| crystal | space group | case | functional | remark | result |
|---|---|---|---|---|---|
| 1L-MoSe2/Fe(110) | - | - | ML-r2SCAN+rVV10 | - | unrelaxed work of adhesion 1.4 J/m^2 |
| MoSi2(001) contact to Ta3N5(001), coincidence cell 2 | - | - | ML-r2SCAN+rVV10 with HSE06 band edges | this method failed a lab check | Ec − EF at the interface 0.2 eV |
| orthorhombic CaCuPt2O6 | Immm | - | ML-r2SCAN+U | - | B0 182 GPa |
| orthorhombic Be32Po7Te3Se21S | P222_1 | - | ML-r²SCAN | - | total (electronic + ionic) dielectric constant 8 |
| orthorhombic V3O7 | Pmmn | - | ML-r²SCAN | - | mean linear CTE at room temperature 8 ppm/K |
| Ni0.87Hf0.13 glass | - | - | ML-r²SCAN | a learned potential made the glass | energy of formation ΔEf -0.1 eV atom⁻¹ |
| 1L-SnS/Zn(10-10) | - | - | ML-r2SCAN+rVV10 with HSE06 band edges | this method failed a lab check | Ec − EF at the interface 0.9 eV |
| 1L-GaS/NiSi2(110) | - | - | ML-r2SCAN+rVV10 | - | unrelaxed work of adhesion 0.3 J/m^2 |
| CdV/a-Al2O3 interface | - | - | ML-r²SCAN | a learned potential made the glass | unrelaxed W_sep 0.6 J/m^2 |
| monoclinic Mg2Si5N8 | P2_1 | O atom occupying a N lattice site (ON), in the growth that favours it most | ML-r2SCAN with HSE06 band edges | further charges may be stable | defect formation energy E^f for a mid-gap Fermi level 0.6 eV |
| 1L-BiOCl/In(101) | - | - | ML-r2SCAN+rVV10 with HSE06 band edges | this method failed a lab check | Ec − EF at the interface -0.3 eV |
| amorphous Zr0.4La0.37Y0.14Te0.09O1.74 | - | - | ML-r²SCAN | a learned potential made the glass | zero-frequency dielectric constant 23 |
| melt-quenched amorphous Si₁₂As₂₂Sb₁₅S₅₁ | - | - | ML-r2SCAN+D3 | a learned potential made the glass | per-atom formation energy -0.3 eV atom⁻¹ |
| MnSi/a-SiO2 interface | - | - | ML-r²SCAN | a learned potential made the glass | unrelaxed W_sep 0.4 J/m^2 |
| monoclinic CuCr2O7 | C2/c | (001)-oriented surface | ML-r2SCAN+U+rVV10 | - | ionization potential 8.6 eV |
| amorphous Ge0.43Sb0.05Te0.36Se0.16 | - | - | ML-r2SCAN with HSE06's shift | a learned potential made the glass; this method failed a lab check | predicted E_Tauc 0.5 eV |
| Ir3Hf on amorphous HfO2 | - | - | ML-r²SCAN | a learned potential made the glass | unrelaxed W_sep 3.0 J/m^2 |
| Mg2Sn(110)/CsS(011) | - | - | ML-r2SCAN+rVV10 with HSE06 band edges | - | valence band offset (film relative to the substrate) 1.9 eV |
| monoclinic AuMoTeO6 | C2/c | - | ML-r²SCAN | - | predicted energy gap 0.3 eV |
| trigonal Mg2Al2Se5 | P-3m1 | - | ML-r2SCAN+rVV10 | - | direction-averaged phonon thermal conductivity of the isotopically pure crystal at room temperature from the Boltzmann transport equation with r2SCAN 6 W m⁻¹ K⁻¹ |
| Ir(001)/fluorite-structured PbF2(111) interface | - | - | ML-r2SCAN+rVV10 | this method failed a lab check | W_sep 1.0 J/m^2 |
| Ca2SrO3 | Immm | interstitial Sr, in the growth that favours it most | ML-r2SCAN with HSE06 band edges | further charges may be stable | defect formation energy E^f for a mid-gap Fermi level 4.7 eV |
| Ru3Zr/a-Al2O3 interface, with 2 O/nm² at the interface | - | - | ML-r²SCAN | a learned potential made the glass; this method failed a lab check | metal gate effective work function 4.3 eV |
| MnPd5Cu4 | P4/mmm | (100) surface | ML-r²SCAN | - | surface energy γ 1.8 J/m^2 |